1. PdZn14Al (Amm2): ML-DFT (r2SCAN) crystal binding energy relative to isolated atoms 1.85 eV per atom
2. Rb2CeLi2S4 (C2/c): ML-DFT (r2SCAN) crystal binding energy relative to isolated atoms 3.98 eV per atom